Estimates for ideal, clean interfaces

surrogate r2SCAN+rVV10 predicts that tetragonal NiSi$_{3}$P$_{4}$(100)/polar orthorhombic ZrO$_{2}$(100) has an ideal work of separation (W$_{sep}$) of 1.02 J/m².